# Neural-network predictions for materials that may not exist

## PdO3Rh4 (R-3m)
ML-r²SCAN results
width of the hyperbolic region: 0.00 eV

## Ta4CoSe5 (C2/m)
ML-r²SCAN results
width of the hyperbolic region: 0.04 eV

## LiZnIn3Bi4 (R3m)
ML-r2SCAN+rVV10 results
width of the hyperbolic region: 0.00 eV

## Mg4ZnGa (P4/mmm)
ML-r²SCAN results
width of the hyperbolic region: 0.00 eV

## Sc6Pd5Ge (Immm)
ML-r²SCAN results
width of the hyperbolic region: 0.00 eV

## Ti2Pt3Zn (P-3m1)
ML-r²SCAN results
width of the hyperbolic region: 0.00 eV

## La3Al4As4 (C2/m)
ML-r²SCAN results
width of the hyperbolic region: 0.00 eV

## Ca16Ni2Pd2SeS (P4)
ML-r²SCAN results
width of the hyperbolic region: 0.00 eV

## Y2Al2In2Cu5Pd5 (P3m1)
ML-r²SCAN results
width of the hyperbolic region: 0.00 eV

## LaY7 (I4/mcm)
ML-r²SCAN results
width of the hyperbolic region: 0.00 eV

## MgSn5Ga2 (I4/mmm)
ML-r²SCAN results
width of the hyperbolic region: 0.00 eV

## SrCuIn2Ge (Imm2)
ML-r²SCAN results
width of the hyperbolic region: 0.03 eV

## ScPtZn11 (C2/m)
ML-r²SCAN results
width of the hyperbolic region: 0.00 eV

## ZrZn12 (P6_322)
ML-r²SCAN results
width of the hyperbolic region: 0.00 eV

## BiMgAl4O8 (R3m)
ML-r²SCAN results
width of the hyperbolic region: 0.66 eV

## Ba5ZnNi3Pt (P4/mmm)
ML-r²SCAN results
width of the hyperbolic region: 0.00 eV